Rough figures, taken from calculations and perturbed at random.

For the energy of segregation to the interface from within GaN of Bi_N at the AlN/GaN(0001) interface (2.85×10¹⁴ cm⁻²), approximate r2SCAN meta-GGA yields about 0.03 eV.
Within approximate r2SCAN meta-GGA, the segregation energy from bulk Si for Sn_Ge or Sn_Si at the interface between Si and the Si₀.₇₅Ge₀.₂₅(001) substrate (1.66×10¹⁴ cm⁻²) (remark: the alloy is an ordered stand-in) comes to -0.02 eV.
The entry for interfacial O_i in GaP/Si(001) (1.69×10¹⁴ cm⁻²) records the approximate r2SCAN meta-GGA segregation energy from bulk Si as about -0.16 eV.
We consider the Ga-on-Al or Ga-on-In substitutional defect at the interface of In₀.₅Al₀.₅As on (001) InP (1.43×10¹⁴ cm⁻²), for which the approximate HSE06 hybrid DFT energy of segregation to the interface from within InP is 0.0 eV.
Using approximate r2SCAN meta-GGA, we find that the segregation energy from bulk Ge for the Ge/Si(110) heterostructure with an interfacial Ge or Si atom replaced by B (1.59×10¹⁴ cm⁻²) is 0.17 eV.
If approximate HSE06 hybrid DFT is used for Mg_Ge or Mg_Si at the interface between Si and the Si₀.₇₅Ge₀.₂₅(001) substrate (1.66×10¹⁴ cm⁻²) (remark: the alloy is an ordered stand-in), the resulting segregation energy from bulk Si is about -0.25 eV.
Q: What is the approximate r2SCAN meta-GGA segregation energy from bulk Ge for the GaAs/Ge(110) heterojunction with C replacing an interfacial Ge atom (0.73×10¹⁴ cm⁻²)? A: -0.3 eV.
As for Cl as an interstitial at the interface of Si0.5Ge0.5 on Ge(001) (1.55×10¹⁴ per cm²) (remark: the alloy is an ordered stand-in), the segregation energy from bulk Ge with approximate HSE06 hybrid DFT comes out at about -0.20 eV.
In the case of the Bi-on-As or Bi-on-P substitutional defect at the interface of In₀.₅Ga₀.₅P on (001) GaAs (1.56×10¹⁴ cm⁻²), the energy of segregation to the interface from within In₀.₅Ga₀.₅P from approximate HSE06 hybrid DFT is -0.13 eV.
Approximate HSE06 hybrid DFT predicts the energy of segregation to the interface from within AlN for the Mn-on-Al or Mn-on-Ga substitutional defect at the interface of AlN on (0001) GaN (2.85×10¹⁴ cm⁻²) (remark: a nearly equal site gives another shift) to be 0.1 eV.
Turning to P_As at the AlAs/GaAs(001) interface (1.56×10¹⁴ cm⁻²), the approximate HSE06 hybrid DFT energy of segregation to the interface from within GaAs amounts to about -0.04 eV.
For the energy of segregation to the interface from within Si₀.₅Ge₀.₅ of N in place of Ge or Si at the interface of Si0.5Ge0.5 on Si(110) (1.19×10¹⁴ per cm²) (remark: another sort of site lies lower; the alloy is an ordered stand-in), approximate r2SCAN meta-GGA yields about 0.04 eV.
Question: For Ga_Ge or Ga_Si at the Si₀.₅Ge₀.₅/Si(111) interface (1.95×10¹⁴ cm⁻²) (remark: the alloy is an ordered stand-in), what is the energy of segregation to the interface from within Si₀.₅Ge₀.₅ in approximate r2SCAN meta-GGA? Answer: 0.08 eV.
When the Sc-on-Ga or Sc-on-In substitutional defect at the interface of In₀.₅Ga₀.₅P on (001) GaAs (1.56×10¹⁴ cm⁻²) is treated with approximate HSE06 hybrid DFT, the energy of segregation to the interface from within In₀.₅Ga₀.₅P is 0.13 eV.
Note that the approximate r2SCAN meta-GGA energy of segregation to the interface from within GaAs for H_i at the AlAs/GaAs(001) heterointerface (1.56×10¹⁴ cm⁻²) (remark: a nearly equal site gives another shift) is about -0.05 eV.
Approximate r2SCAN meta-GGA predicts the segregation energy from bulk Ge for Cu in an interfacial interstitial site of the Ge-on-Si(001) heterostructure (0.84×10¹⁴ cm⁻²) (remark: another sort of site lies lower) to be -0.57 eV.
In approximate r2SCAN meta-GGA, the energy of segregation to the interface from within InP associated with the N-on-As or N-on-P substitutional defect at the interface of In₀.₅Al₀.₅As on (001) InP (1.43×10¹⁴ cm⁻²) is -0.27 eV.
Next is Pb_Ge or Pb_Si at the Si₀.₅Ge₀.₅/Si(001) interface (0.84×10¹⁴ cm⁻²) (remark: the alloy is an ordered stand-in), where approximate r2SCAN meta-GGA puts the energy of segregation to the interface from within Si₀.₅Ge₀.₅ at about -0.05 eV.
